Machine-learning estimates, not calculations

Calculations on a substitutional Fe impurity at the Ga site adjacent to a substitutional Zr impurity at the Ga site in GaN with ML-estimated HSE06 (remark: shallow levels aren't counted) yield a charge-state transition level (+/0) referenced to the VBM of 2.13 eV.
With ML-HSE06, we obtain for a substitutional Al impurity at the La site adjacent to the Cl interstitial in hexagonal La$_2$O$_3$ an E$_{bind}$ for neutral defects (isolated defects minus complex) of 0.65 eV.
With ML-predicted HSE06, we obtain for a substitutional Mg impurity at the Zr site adjacent to the Co interstitial in ordered Hf$_{0.5}$Zr$_{0.5}$O$_2$ (No. 7) (ordered arrangement of the alloy atoms) an E$_{bind}$ for Mg$_\text{Zr}$′ + Co$_\text{i}^{•••}$ → (Mg$_\text{Zr}$–Co$_\text{i}$)$^{••}$ (isolated defects minus complex) of 2.13 eV.
With estimated HSE06, we obtain for Cr on Si's site next to interstitial Co in 4H-SiC (P63mc) (remark: shallow levels aren't counted) a charge-state transition level (+/0) referenced to the VBM of 1.62 eV.
With surrogate HSE06, we obtain for Te at a substitutional site adjacent to the vanadium interstitial in Si (remark: shallow levels aren't counted) a charge-state transition level (2+/+) under the CBM of 0.84 eV.
With estimated r²SCAN, we obtain for Ga-vacancy-assisted migration of Ga-site La in GaP (q=-3) a migration barrier of 2.46 eV.
With ML-HSE06, we obtain for a substitutional B impurity at the In site adjacent to a substitutional Re impurity at the In site in InP an E$_{bind}$ for B$_\text{In}^{×}$ + Re$_\text{In}^{×}$ → (B$_\text{In}$–Re$_\text{In}$)$^{×}$ (isolated defects minus complex) of -0.02 eV.
Calculations on Ta-vacancy-assisted migration of Ta-site Sb in rock salt TaC with ML-estimated r²SCAN yield a migration barrier of 4.71 eV.
Calculations on C on Zr's site next to Ge on Zr's site in monoclinic ZrO2 (P21/c) with ML-HSE06 (remark: shallow levels aren't counted) yield a charge-state transition level (4−/6−) referenced to the VBM of 5.14 eV.
With ML-predicted r²SCAN, we obtain for diffusion of interstitial Co in bixbyite Sc$_2$O$_3$ (q=+2) a migration barrier of 1.35 eV.
With surrogate HSE06, we obtain for a substitutional Zr impurity at the Al site adjacent to the N interstitial in corundum (Al$_2$O$_3$) (remark: shallow levels aren't counted) a charge-state transition level (3+/2+) referenced to the VBM of 0.91 eV.
Calculations on interstitial Be next to interstitial C in monoclinic HfO2 (P21/c) with surrogate HSE06 yield an E$_{bind}$ for neutral defects (isolated defects minus complex) of 3.99 eV.
With ML-predicted r²SCAN, we obtain for diffusion of interstitial Cd in tetragonal SrTiO$_3$ (q=+2) a migration barrier of 0.88 eV.
With surrogate HSE06, we obtain for Zr on Sn's site next to interstitial Cr in rutile SnO2 (P42/mnm) (remark: shallow levels aren't counted) a charge-state transition level (+/0) referenced to the VBM of 2.71 eV.
With ML-HSE06, we obtain for Fe on Ga's site next to Te on As's site in zinc-blende GaAs (F-43m) an E$_{bind}$ for neutral defects (isolated defects minus complex) of 1.44 eV.
With estimated HSE06, we obtain for a substitutional Ag impurity at the Zn site adjacent to a substitutional Ca impurity at the Zn site in cubic ZnS an E$_{bind}$ for Ag$_\text{Zn}^{×}$ + Ca$_\text{Zn}^{×}$ → (Ag$_\text{Zn}$–Ca$_\text{Zn}$)$^{×}$ (isolated defects minus complex) of 0.11 eV.
With ML-estimated r²SCAN, we obtain for diffusion of interstitial Sb in zircon-type ZrSiO$_4$ (q=+1) a migration barrier of 0.42 eV.
With estimated HSE06, we obtain for a substitutional La impurity at the W site adjacent to a substitutional Mo impurity at the W site in 2H-WS$_2$ (No. 194) an E$_{bind}$ for La$_\text{W}^{×}$ + Mo$_\text{W}^{×}$ → (La$_\text{W}$–Mo$_\text{W}$)$^{×}$ (isolated defects minus complex) of 0.03 eV.
With surrogate r²SCAN, we obtain for F-vacancy-assisted migration of F-site S in fluorite-type CaF$_2$ (q=0) a migration barrier of 1.55 eV.
Calculations on a substitutional C impurity at the O site adjacent to a substitutional Ti impurity at the Ge site in rutile GeO$_2$ with estimated HSE06 (remark: shallow levels aren't counted) yield a charge-state transition level (−/2−) under the CBM of 0.67 eV.
Calculations on diffusion of interstitial Se in diamond-cubic C (q=0) with ML-predicted r²SCAN yield a migration barrier of 4.87 eV.
With surrogate HSE06, we obtain for Ga migration by the vacancy mechanism in Si3N4 (P63/m) (β-phase, on N's site, paired with a vacancy of N, charge -1) a migration barrier of 4.79 eV.
With ML-predicted HSE06, we obtain for Bi at a substitutional site adjacent to I at a substitutional site in Ge an E$_{bind}$ for Fermi level at the conduction band minimum (isolated defects minus complex) of 0.9 eV.
Calculations on Cl on N's site next to interstitial H in wurtzite AlN (P63mc) with ML-estimated HSE06 (remark: shallow levels aren't counted) yield a charge-state transition level (3+/+) referenced to the VBM of 1.94 eV.
Calculations on a substitutional Ca impurity at the In site adjacent to a substitutional Te impurity at the O site in cubic In$_2$O$_3$ with ML-HSE06 yield an E$_{bind}$ for Fermi level at the conduction band minimum (isolated defects minus complex) of 0.22 eV.
With surrogate HSE06, we obtain for Ca on Zn's site next to interstitial Be in zinc-blende ZnSe (F-43m) (remark: shallow levels aren't counted) a charge-state transition level (2+/0) referenced to the VBM of 2.07 eV.
Calculations on a Mg monovacancy adjacent to the Cu interstitial in MgO with surrogate HSE06 yield an E$_{bind}$ for neutral defects (isolated defects minus complex) of 10.16 eV.
Calculations on a substitutional Bi impurity at the Ge site adjacent to a substitutional P impurity at the Ge site in zinc blende Si$_{0.5}$Ge$_{0.5}$ (No. 216) (ordered arrangement of the alloy atoms) with ML-HSE06 yield an E$_{bind}$ for Bi$_\text{Ge}^{•}$ + P$_\text{Ge}^{•}$ + 2 e⁻ → (Bi$_\text{Ge}$–P$_\text{Ge}$)$^{×}$ (isolated defects minus complex) of 0.19 eV.
Calculations on a substitutional C impurity at the Si site adjacent to the C interstitial in low quartz (SiO$_2$) with surrogate HSE06 (remark: shallow levels aren't counted) yield a charge-state transition level (2+/+) under the CBM of 5.36 eV.
With estimated r²SCAN, we obtain for Au-vacancy-assisted migration of Au-site Zr in Au a migration barrier of 1 eV.
Calculations on a substitutional Ag impurity at the Ga site adjacent to a substitutional Mg impurity at the Ga site in β-Ga$_2$O$_3$ with ML-predicted HSE06 yield an E$_{bind}$ for neutral defects (isolated defects minus complex) of 0.51 eV.